crystal & space group & functional & remark & result \\
\hline
tetragonal Hf2NbNi & P42/mmc & ML-r2SCAN meta-GGA & - & permittivity at 633 nm (ε2) 29 \\
tetragonal Ca2Ni4ZnAs3 & P-4m2 & ML-r2SCAN meta-GGA & - & lowest plasmon 16 eV \\
hexagonal Zr3TiN5 & P63/mmc & ML-r2SCAN meta-GGA & - & Young's modulus 285 GPa \\
trigonal NaNiSiO6 & P312 & ML-r²SCAN shifted to the HSE06 gap & - & Abbe number 5.5 \\
cobalt aluminide (110) coating on corundum-structured gallium oxide (11−20) & - & ML-r²SCAN+rVV10 & - & spacing 1.3 Å \\
rhombohedral Sr7Y3Mg7In5Rh8 & R3m & ML-r2SCAN meta-GGA & - & resistivity times mean free path 28 ×10⁻¹⁶ Ω m² \\
Sc6AlGa3CoO16 & R-3 & ML-HSE06 hybrid DFT & - & electronic polarisability 34 Å³ per formula unit \\
Sr2Bi2Sn4O13 & C2/c & ML-r2SCAN meta-GGA & - & hole density of states mass 7 m_e \\
monoclinic BaV6S16 & Cm & ML-r²SCAN+U & - & predicted least direct gap 0.7 eV \\
orthorhombic YIrAl4 & Cmcm & ML-r2SCAN meta-GGA & - & absorption of a small sphere in water (700 to 1350 nm) 4.7 μm²/μm³ \\
In0.4375Al0.5Ga0.0625P/In0.125Al0.875As0.125P0.875 heterojunction grown on AlP(001) & - & ML-HSE06 + SOC & - & predicted first layer's gap 1.9 eV \\
CoHgMn2O6 & C2/m & ML-r²SCANh & - & magnetisation 0.02 T \\
non-crystalline Ta/Zr-doped HfO2 (7 cation % Ta and 3 cation % Zr) & - & ML-r²SCAN with HSE06's shift & a learned potential made the glass; this method failed a lab check & refractive index at 633 nm 2.11 \\
ScGaInZn & Pmmm & ML-r2SCAN meta-GGA & - & transverse sound speed 2.8 km/s \\
hexagonal La4MnOSe6 & P63mc & ML-r2SCAN meta-GGA & - & magnetic moment 0.00 μB/atom \\
trigonal Gd2H2BrI3 & P3m1 & ML-r²SCAN+rVV10 shifted to the HSE06 gap & - & efficiency of an ideal solar cell 0.5 μm thick by direct absorption 0 % \\